1. PbAs₂Te₄ bilayer: ML-r2SCAN+rVV10 (remark: this method failed a lab check) interlayer separation energy 0.342 J m-2